At the ML-r2SCAN level, RbHgF2 [Pm] shows a shear modulus of 9.4 GPa. At the ML-r2SCAN+rVV10 level, non-crystalline Hf<sub>23.67</sub>Ti<sub>9.33</sub>Zr<sub>0.33</sub>O<sub>66.67</sub> (remark: a learned potential made the glass) shows a density of 8.04 g/cm³. According to ML-r2SCAN+rVV10, monolayer PdSe2 on Sb(0001) has a unrelaxed work of separation of 0.32 J/m². At the ML-r2SCAN+rVV10 level, non-crystalline Sn<sub>18.1</sub>Zr<sub>9.4</sub>Mg<sub>8.7</sub>O<sub>63.8</sub> (remark: a learned potential made the glass) shows a density of 5.66 g/cm³. At the ML-HSE06 with spin–orbit coupling level, the interface of GaAs<sub>1−x</sub>Sb<sub>x</sub> (x = 0.8125) with In<sub>0.1875</sub>Al<sub>0.8125</sub>As<sub>0.75</sub>Sb<sub>0.25</sub> on InP(001) (remark: this method failed a lab check) shows a hole barrier from the first layer into the second of 0.85 eV. At the ML-HSE06 level, CaZrScCrF<sub>12</sub> [R-3, #148] shows an estimated band gap of 6.04 eV. At the ML-r2SCAN level, La<sub>2</sub>Ni<sub>6</sub>B [R-3m, #166] shows a formation energy of -0.28 eV/atom. According to ML-r2SCAN, the (116) surface of TaCoNiZn [I-4m2] has a work function of 4.53 eV. According to ML-r2SCAN, Rh<sub>3</sub>P<sub>2</sub> [P-4m2, #115] has a plasma frequency of 3.92 eV. According to ML-r2SCAN with HSE06's shift, amorphous Si75Ba25 oxynitride with 22% N (remark: a learned potential made the glass; this method failed a lab check) has an estimated Tauc gap of 5.27 eV. At the ML-r2SCAN level, Sc<sub>4</sub>AgIrN [Cm, #8] shows a bulk modulus of 112 GPa. At the ML-r2SCAN level, GdCo12B6 [R-3m] shows a plasma frequency of 2.77 eV.